Surrogate-model predictions

* P4/nmm InBi(102) on Fm-3m Yb(110): surrogate r2SCAN+rVV10 work of separation (WoS) 1.9 J m-2